Estimates, from a fitted model

Each compound, then its ML-estimated volume per atom [Å³]
U5Li2WO19: 14.7
CsUSe2O8: 17.3
PuBr4O12: 15.5
U2Cr2Br2O17: 16.5
Cs6U5As2O23: 19.4